# Estimates from a network trained on simulations for possibly hypothetical materials

glassy Ge–Si–Sb–Se (9 at.% Ge, 9 at.% Si, 26 at.% Sb and 56 at.% Se) by ML-r²SCAN+rVV10 (remark: a learned potential made the glass) => modulus of elasticity 18.3 GPa
(111)-oriented LiBa2ReO6 surface (space group Fm-3m) by ML-r²SCAN+rVV10 => ionization potential (IP) 4.64 eV
Ca5Mg12Al12 (space group I-43m) by ML-DFT (r2SCAN) => B_0 47.6 GPa
Ba4Ti6ZnSn3O21 (space group C2) by ML-hybrid DFT (HSE06) => optical permittivity ε_opt 4.64
ScF3(110) (Pm-3m)/LiZnP(110) (F-43m) heterojunction by ML-r²SCAN+rVV10 with HSE06 band edges => hole barrier from ScF3 into LiZnP -6.24 eV
LaBiAl2O6 (space group Imm2) by ML-hybrid DFT (HSE06) => optical permittivity ε_opt 4.74
PrEuCuS3 (space group Pnma) by ML-r²SCAN+rVV10 => hole effective mass m_p* 17.1 m_e
Fe(110) on TaN(001) (rock salt structure) by ML-r²SCAN+rVV10 (remark: this method failed a lab check) => work of separation 3.48 J/m2
TiIr3(110) (Pm-3m) on top of CuAlTe2(001) (I-42d), fit 2 by ML-r²SCAN+rVV10 with HSE06 band edges (remark: this method failed a lab check) => electron injection barrier 1.75 eV
K0.5Ag0.5NbO3/YInO3 heterostructure, (001) orientation, at the in-plane lattice constant of SrHfO3 by an ML model of a dielectric-dependent hybrid + SOC (remark: this method failed a lab check) => electron barrier from K0.5Ag0.5NbO3 into YInO3 1.70 eV
Na4Ni4As3PO16 (space group Pm) by ML-hybrid DFT (HSE06) => optical permittivity ε_opt 3.05
Rb2In2GeSe6 (space group Cc) by ML-DFT (r2SCAN) => optical permittivity ε_opt 4.92
glassy Ge–As–Se (24 at.% Ge, 19 at.% As and 57 at.% Se) by ML-r²SCAN+rVV10 (remark: a learned potential made the glass) => formation energy per atom -0.13 eV atom⁻¹
Ca4ScCu5 (space group P4/mmm) by ML-DFT (r2SCAN) => formation energy -0.05 eV atom⁻¹
amorphous C61Si22La17 oxynitride with 34% N by ML-r²SCAN+rVV10 (remark: a learned potential made the glass) => formation energy per atom -2.05 eV atom⁻¹
NaAlSeS (space group I212121) by ML-HSE06+D3 => estimated electronic band gap 4.14 eV
AlGaSb (Al fraction 0.25)/AlAsSb (Sb fraction 0.9375) heterostructure, (001) orientation, at the in-plane lattice constant of In0.55Ga0.45As by ML-HSE06 + SOC (remark: this method failed a lab check) => electron barrier from Al0.25Ga0.75Sb into AlAs0.0625Sb0.9375 -0.11 eV
SnSbSe3 (space group P21/m) by ML-r²SCAN+rVV10 => B_0 34.3 GPa
Cu(100)/SnO monolayer junction by ML-r²SCAN+rVV10 with HSE06 band edges (remark: this method failed a lab check) => electron injection barrier 1.59 eV
CsAs2Se3 (space group Pnma), N dopant on a Se site (N_Se) by ML-hybrid DFT (HSE06) (remark: further charges may be stable) => (+1/0) defect level above the top of the valence band 0.51 eV
glassy AlLaTiOx (Al:La:Ti = 74:22:4) by ML-r²SCAN+rVV10 (remark: a learned potential made the glass) => modulus of elasticity 118 GPa
Ni6Cu5Si (space group Cmmm), neutral Cu vacancy (V_Cu), Cu-rich by ML-DFT (r2SCAN) => E_form 1.35 eV
(010)-oriented Be3Zn4HgS8 surface (space group Cc) by an ML model of the study of adsorption in HSE06 (starting from r²SCAN+rVV10's structures) => CO adsorption energy (HSE06) -0.51 eV
KMgTiBr6 (space group Cc) by ML-r²SCAN+U+rVV10 => effective mass of electrons 14.2 m_e